Values estimated by a neural network for materials that may not exist (not calculations).

ML-r2SCAN+U predicts that hexagonal Mn2In8Fe6Cu2O25 (P-6m2) (300 K) has a κL (isotopically pure) of 6.6 W/(m K).
ML-r2SCAN gives monoclinic Li5AuO4 (C2/m) (300 K) a κL (isotopically pure) of 6.8 W/(m K).
ML-r2SCAN predicts that tetragonal LaYS2F2 (P4mm) (300 K) has a κL (isotopically pure) of 4.2 W/(m K).
ML-r2SCAN predicts that monoclinic Na5TaTe5 (C2/c) (300 K) has a κL (isotopically pure) of 0.42 W/(m K).
ML-r2SCAN predicts that tetragonal NaYW2O8 (I-4) (300 K) has a κL (isotopically pure) of 2.53 W/(m K).
ML-r2SCAN predicts that monoclinic CeYO3 (P21/m) (300 K) has a κL (isotopically pure) of 6.1 W/(m K).
ML-r2SCAN+rVV10 predicts that orthorhombic barium thiosilicate (Pnma) (300 K) has a κL (isotopically pure) of 0.56 W/(m K).
ML-r2SCAN+rVV10 predicts that orthorhombic AgMgGaTe3 (C222) has a κL (avg., isotopically pure, 300 K, r2SCAN-BTE) of 1.77 W/(m K).
ML-r2SCAN predicts that tetragonal Cs2RbGaAu4Ge4Se12 (P4cc) (temperature: 300) has a κL (avg., isotopically pure, 300 K, r2SCAN-BTE) of 0.269 W/(m K).
ML-r2SCAN gives KBa3TaO6 (R-3c) (temperature: 300) a κL (avg., isotopically pure, 300 K, r2SCAN-BTE) of 3.00 W/(m K).
ML-r2SCAN gives monoclinic CuTi(PO4)2 (P21/m) (300 K) a κL (isotopically pure) of 5.3 W/(m K).
ML-r2SCAN predicts that Y2FeSbO7 (Imma) (at 300 K) has a κL (isotopically pure) of 2.74 W/(m K).
ML-r2SCAN predicts that Ba3CdFe2Sb2O12 (R3) (at 300 K) has a κL (isotopically pure) of 3.02 W/(m K).
ML-r2SCAN+rVV10 predicts that rhombohedral GdBi3Te6 (R3m) has a κL (avg., isotopically pure, 300 K, r2SCAN-BTE) of 1.49 W/(m K).
ML-r2SCAN+rVV10 gives tetragonal Na2BiZnTe4 (I-4) (300 K) a κL (isotopically pure) of 0.48 W/(m K).
ML-r2SCAN gives orthorhombic C8H12N2NiO4S (Pmc21) (300 K) a κL (isotopically pure) of 1.89 W/(m K).
ML-r2SCAN gives rhombohedral Be4Se3S (R3m) a κL (avg., isotopically pure, 300 K, r2SCAN-BTE) of 89 W/(m K).
ML-r2SCAN predicts that AuScHfO5 (P1) (at 300 K) has a κL (isotopically pure) of 6.8 W/(m K).
ML-r2SCAN+rVV10 gives monoclinic CaYBiTe4 (P2/m) (300 K) a κL (isotopically pure) of 2.69 W/(m K).
ML-r2SCAN gives orthorhombic Ag2PdPtS4 (Pbam) (300 K) a κL (isotopically pure) of 7.5 W/(m K).
ML-r2SCAN gives hexagonal Zn2Ga4Se8S (P63mc) a κL (avg., isotopically pure, 300 K, r2SCAN-BTE) of 4.0 W/(m K).
ML-r2SCAN gives rhombohedral Ca3CdIrO6 (R-3m) (300 K) a κL (isotopically pure) of 3.5 W/(m K).
ML-r2SCAN+rVV10 predicts that orthorhombic Sr4Ca9ZnSe14 (Cmme) (300 K) has a κL (isotopically pure) of 3.8 W/(m K).
ML-r2SCAN+rVV10 gives cubic La3Cu3Sb4 (I-43d) (300 K) a κL (isotopically pure) of 2.80 W/(m K).